Estimates, from a fitted model

For each compound: ML-estimated enthalpy of formation [eV per atom]; ML-estimated bulk modulus [GPa]; ML-estimated microhardness [GPa]; ML-estimated highest phonon frequency [cm⁻¹]; ML-estimated Debye temperature θ_D [kelvin]
Ce1 Ir2 O10 Pr2 Sr1 = -2.64 145 9.3 720 359
Bi2 O21 S3 Sr6 Zn3 = -2.30 87 4.07 1100 349
P$_{8}$H$_{12}$C$_{3}$Se$_{3}$S$_{3}$ = -0.07 10.2 1.46 2700 206
Ag1 Cu2 S2 = -0.22 73 0.88 340 231
Ba3 Cl6 H14 Lu2 O8 = -1.87 30.8 1.16 2700 252
CeAl$_{4.8}$Ag$_{7.2}$ = -0.21 93 4.26 310 253
CaY2O4 (Fd-3m) = -3.73 124 7.0 610 487
EuGeH7 = -0.15 27.2 2.91 1900 318